tetragonal hafnium cobalt palladium antimonide (Hf2CoPdSb2) in I-42d (at 300 K) was studied in ML-DFT (r2SCAN), where its lattice thermal conductivity (c) equals 8.0 W/(m K).

Within ML-DFT (r2SCAN), orthorhombic Ca6Zn2In4H15Ir5 in Pca21 is found to have a largest longitudinal e of 0.42 C/m².

Within ML-DFT (r2SCAN), cubic Ni-Ga-Sn compound Ni12Ga3Sn in Im-3m is found to have a states at Fermi level of 0.586 per eV per atom.

Within ML-DFT (r2SCAN), SrHPO4 in P1 is found to have a minimum lattice thermal conductivity of 1.27 W/(m K).